At the ML-r2SCAN meta-GGA level, AlBeK₄Si₄O₁₂F (I4̄, #82) (300 K) shows a frequency below which heat is carried (90%) of 435 cm-1.

According to ML-r2SCAN meta-GGA, Pt₃Nb₂Se₈ (Pbam, #55) (300 K) has a frequency below which heat is carried (90%) of 90 cm-1.

According to ML-r2SCAN meta-GGA, Sr₂PdF₈ (P2₁/c, #14) (300 K) has a frequency below which heat is carried (90%) of 146 cm-1.

According to ML-r2SCAN meta-GGA, Bi₂Fe₃Gd₃O₁₂ (P1̄, #2) (300 K) has a frequency below which heat is carried (90%) of 174 cm-1.

At the ML-r2SCAN+rVV10 level, ScFrS₂ (I4̄m2, #119) (300 K) shows a frequency below which heat is carried (90%) of 216 cm-1.

According to ML-r2SCAN meta-GGA, AlSr₃P₃ (Pnma, #62) (300 K) has a frequency below which heat is carried (90%) of 119 cm-1.

At the ML-r2SCAN+rVV10 level, AlHoSe₃ (Pm, #6) (300 K) shows a frequency below which heat is carried (90%) of 152 cm-1.

According to ML-r2SCAN meta-GGA, GaIrTiMg (F4̄3m, #216) (300 K) has a frequency below which heat is carried (90%) of 147 cm-1.